Estimated by a model fitted to DFT

3C-SiC, As_Si-Ni_i pair | surrogate HSE06 | binding energy (positive if they attract) (Fermi level at the valence band's top): -0.76 eV
α-Al2O3, nearest-neighbor pair of S on the O site and a F atom occupying an O site | ML-predicted HSE06 | binding energy of the complex formed via F_O(-1) + S_O(0) → F_O–S_O(-1): 0.78 eV
α-SnO, 1NN complex of P occupying one Sn site with Cl on the O sublattice | estimated HSE06 | binding energy associated with Cl_O(+1) + P_Sn(+1) → Cl_O–P_Sn(+2): -0.01 eV
sinoite (Si2N2O), Cl on O's site next to F on O's site | ML-estimated HSE06 | binding energy of the 0 complex: 1.07 eV
B1 MgO, one Fe atom in place of a host Mg atom paired with Sc at a site normally held by Mg at nearest-neighbour distance | estimated HSE06 | binding energy with the Fermi level at mid-gap: -0.06 eV
wurtzite GaN, Y at a Ga site beside P replacing a N atom | ML-estimated HSE06 | complex binding energy for total charge +4: 0.2 eV
crystalline InGaZnO4, with Ga and Zn ordered in rows, extra Be atom between lattice sites in the first coordination shell of a single La atom replacing Zn | ML-estimated HSE06 | binding energy (positive if they attract) (La_Zn(+1) + Be_i(+2) → La_Zn–Be_i(+3)): -0.65 eV
monoclinic ZrO2 (space group P21/c), Sc on Zr's site next to a vacancy of Zr | estimated HSE06 | binding energy of the complex formed via Sc_Zr(-1) + v_Zr(-4) → Sc_Zr–v_Zr(-5): -0.57 eV
rutile SnO2, interstitial Fe next to interstitial N | ML-HSE06 | fixed-charge binding energy for Fe_i(+1) + N_i(+1) → Fe_i–N_i(+2): 0.9 eV
beta-Si3N4 (space group P63/m), Sn on Si's site next to interstitial vanadium (V, which isn't a vacancy) | ML-predicted HSE06 | binding energy (positive if they attract) (between neutral defects): 1.48 eV
diamond (C), Sn on the C sublattice directly beside the Si_C substitutional defect | surrogate HSE06 | binding energy of the pair in charge state 0: -3.18 eV
diamond cubic Si, defect pair of substitutional arsenic and vanadium at an interstitial site | ML-estimated HSE | complex binding energy (positive = bound) for As_Si[+] + vanadium_i[+] ⇌ (As_Si–vanadium_i)[2+]: -0.27 eV
beta-Ga2O3 (space group C2/m), substitutional W on the Ga site paired with the Fe interstitial at nearest-neighbour distance | ML-predicted HSE06 | binding energy (positive if they attract) (W_Ga(0) + Fe_i(+1) → W_Ga–Fe_i(+1)): 0.24 eV
α-quartz SiO2, Al atom occupying a Si site paired with Li in place of one Si atom | ML-HSE06 | binding energy (attraction positive) for Al_Si(+1) + Li_Si(+1) → Al_Si–Li_Si(+2): 1.64 eV
zinc-blende CdTe (space group F-43m), Si on Cd's site next to interstitial F | ML-predicted HSE06 | binding energy at E_F = the valence band's top: 0.4 eV
polar orthorhombic HfO2, first-neighbour pair formed by a single W atom replacing Hf and La substituting for Hf | surrogate HSE06 | stabilization energy of the pair in La_Hf(-1) + W_Hf(-3) → La_Hf–W_Hf(-4): -0.02 eV
HfZrO4 (space group Pc), single S atom replacing O directly beside Cu occupying one Zr site, an ordered alloy | ML-estimated HSE06 | energy released by the reaction Cu_Zr(-1) + S_O(+4) → Cu_Zr–S_O(+3): 3.85 eV
ceria (CeO2) (space group Fm-3m), rhenium in place of one cerium atom paired with interstitial copper | estimated HSE06 | energy released by the reaction Re_Ce(+3) + Cu_i(+2) → Re_Ce–Cu_i(+5): -0.16 eV
bixbyite In2O3, Sc occupying one In site as a nearest neighbour of the Si_In substitutional defect | ML-predicted HSE06 | complex binding energy with E_F at mid-gap: 0.16 eV
bixbyite Y2O3, Fe_i-H_i pair | ML-HSE06 | defect-pair binding energy for Fe_i(0) + H_i(-1) → Fe_i–H_i(-1): 0.18 eV
CaF2 (space group Fm-3m), interstitial H beside Ba at a Ca site | ML-estimated HSE06 | fixed-charge binding energy (q = +1): 0.23 eV
diamond-cubic Ge (space group Fd-3m), Cl on Ge's site next to interstitial F | ML-estimated HSE06 | binding energy associated with Cl_Ge(+1) + F_i(-1) → Cl_Ge–F_i(0): 1.15 eV
2H-WSe2, Nb_W-Ti_W pair | ML-predicted HSE06 | complex binding energy for total charge -3: -1.05 eV
rutile GeO2, complex of substitutional Sb on the Ge sublattice and a Ta atom occupying a Ge site | surrogate HSE06 | binding energy of the neutral pair: -0.22 eV